rhombohedral LaGa3Sc4O12 in R32 by ML-DFT-r2SCAN → total infrared intensity 19569 km/mol
orthorhombic titanium oxide (Ti3O) in Cmmm by ML-DFT-r2SCAN → interband ε2 (0.5 eV) 36.5
amorphous Zr87Cu11Nb2 oxide by ML-r2SCAN with HSE06's shift (remark: a learned potential made the glass; this method failed a lab check) → refractive index at 633 nm 2.203
triclinic Ni2Tc4V3Nb3O28 in P-1 by ML-r2SCAN+U → zero point energy 71.8 meV/atom